Task: estimate the ML-r2SCAN+rVV10 result for monolayer MoS2 on Pt(111).
Answer: unrelaxed work of separation 1.22 J/m²

Q: What does ML-r2SCAN+rVV10 with HSE06 band edges give for the point defect Se_P in orthorhombic SiPSe [Pnna] (in the growth that favours it most) (remark: further charges may be stable)?
A: The formation energy with Fermi level in mid gap is 1.01 eV.

Task: estimate the ML-r2SCAN+D4 result for tetragonal ordered ZnSe0.8S0.2 (110) [I-4].
Answer: surface energy 0.51 J/m²

Q: What does ML-r²SCAN give for Ir with Ga in solid solution (500 K)?
A: The free energy of segregation to grain boundaries is -0.44 eV.